1. Nb3Rh (space group Pm-3n), (321) surface: ML-DFT (r2SCAN) workfunction 3.83 eV
2. TiVW(103) surface (space group Imma): ML-DFT (r2SCAN) workfunction 3.92 eV
3. CrMo4(100) surface (space group I4/mmm): ML-DFT (r2SCAN) workfunction 3.79 eV
4. ZrGa2Li(101) surface (space group I4/mmm): ML-DFT (r2SCAN) workfunction 3.84 eV
5. YB12 (space group Fm-3m), (111) surface: ML-DFT (r2SCAN) workfunction 4.62 eV
6. VSn2 (space group C2/m), (20-1) surface: ML-DFT (r2SCAN) workfunction 4.27 eV
7. Ti2In3 (space group P4/m), (310) surface: ML-DFT (r2SCAN) workfunction 4.20 eV
8. Te3GaGe5(010) surface (space group Imm2): ML-DFT (r2SCAN) workfunction 4.55 eV
9. La2Rh4Y3(111) surface (space group Cmce): ML-r²SCAN+rVV10 workfunction 2.89 eV
10. Mg2Pt9Zn (space group P4/mmm), (001) surface: ML-DFT (r2SCAN) workfunction 4.77 eV
11. SbTe5(021) surface (space group Cmcm): ML-r²SCAN+rVV10 workfunction 4.76 eV
12. Ba2NiAuN (space group P4/mmm), (001) surface: ML-DFT (r2SCAN) workfunction 2.84 eV
13. Sr2Pd(11-20) surface (space group R-3m): ML-DFT (r2SCAN) workfunction 2.53 eV
14. Zr2SiAsSeS (space group P-4m2), (113) surface: ML-DFT (r2SCAN) workfunction 4.38 eV
15. Y10IrAl3(10-10) surface (space group P6_3/mmc): ML-DFT (r2SCAN) workfunction 3.11 eV
16. Cr5GaC2 (space group Immm), (010) surface: ML-DFT (r2SCAN) workfunction 4.19 eV